Estimated by a model fitted to DFT

## orthorhombic yttrium(III) fluoride (space group Pnma, #62), Brᵢ migration, charge state +1
estimated HSE results
migration barrier: 1.01 eV

## Al2O3 (space group R-3c), Nb migration by the interstitial mechanism, corundum, charge 0
ML-estimated r²SCAN results
migration barrier: 2.27 eV

## bulk 2H-tungsten(IV) sulfide (space group P6₃/mmc, #194), Cdᵢ migration, charge state +2
ML-predicted r²SCAN results
migration barrier: 0.79 eV

## β-gallium sesquioxide (space group C2/m, #12), Cᵢ migration, charge state +2
estimated HSE results
migration barrier: 1.39 eV